# Learned estimates of DFT results for possibly hypothetical materials

With ML-HSE06 with spin–orbit coupling, we obtain for the AlAsSb (56.25% Sb)/InAlAs (25% In) heterojunction grown on AlAs0.55Sb0.45(001) (remark: this method failed a lab check) a ΔEc (In0.25Al0.75As relative to AlAs0.4375Sb0.5625) of -0.11 eV.

Calculations on a-SiO2/(Cs,Ti)Ox/a-HfO2 (Cs:Ti = 50:50 in the interlayer) with ML-DFT-r2SCAN (remark: a learned potential made the glass; this method failed a lab check; the HfO2 is largely crystalline) yield a threshold voltage shift ΔVth of -1.132 V.

Calculations on melt-quenched amorphous Si17Te11Se72 (at.%) with ML-DFT-HSE06 (remark: a learned potential made the glass) yield a predicted Eg excluding tail states of 2.22 eV.

Calculations on a Cr(110) coating on Pb-terminated PbTiO3(100) (tetragonal perovskite type) with ML-r2SCAN+rVV10 with HSE06 band edges yield an n-type Schottky barrier height of 0.63 eV.